Estimates, from a fitted model

Columns: ML-estimated formation energy [eV/atom]; ML-estimated mean atomic volume [Å³]; ML-estimated fusion temperature [K]; ML-estimated hardness [GPa]
LaNi2Ge: -0.59, 18.1, 1467, 4.18
SbS2: -0.25, 24, 813, 1.21
orthorhombic BiO0.17Se0.83I (Pnma, #62): -0.43, 31, 783, 0.82
monoclinic Rb2Te5 (C2/m, #12): -0.56, 39, 766, 0.84
LiAlAg2F6: -2.66, 11.6, 941, 2.64
Zn3Bi5 (Pbam): -0.04, 27, 525, 1.27
Zn0.84Cu0.16O: -1.64, 11.7, 1825, 5.3
HgH2: 0.26, 15.1, 302, 1.05
MnAs2O7: -1.49, 12.2, 1131, 6.7
MgRh2: -0.26, 15.3, 1647, 3.26
monoclinic Au4TiO8 (C2/m, #12): -0.76, 12.8, 1193, 7.0
LiN: -0.33, 9.3, 856, 2.16
NdPrO3: -3.73, 15.6, 2387, 6.7
NbInNi2: -0.25, 14.5, 1625, 3.79
Nd2Te2Pb2O11: -2.07, 15.0, 1713, 4.44
AuNiY: -0.60, 18.5, 1468, 4.45
Li9In4N7: -0.44, 10.6, 1275, 6.2
Cd2C3: 0.50, 14.4, 1117, 5.00
ClF5: -0.71, 15.0, 163, 0.70
SSb2: -0.18, 27, 832, 1.14
AsCl2: -0.65, 28, 334, 0.53
Mo3N4: -0.44, 10.2, 2011, 17.9
GeCl3: -1.03, 29, 259, 0.64
Ni9As3P2: -0.40, 12.1, 1354, 4.28
GaH3: 0.17, 13.2, 233, 1.77
Bi4O3: -0.84, 21, 950, 1.84
Cs7Tl2Re2Cl21: -1.59, 32, 741, 0.89
cubic ZrSnFe2 (Fm-3m, #225): -0.32, 15.3, 1827, 6.7
SeN3: 0.72, 16.8, 314, 1.20
CdCu2: -0.03, 14.4, 1045, 2.39
Gd2Te3O12: -2.00, 13.0, 1521, 6.4
La2AlPt9: -0.81, 17.5, 2038, 4.47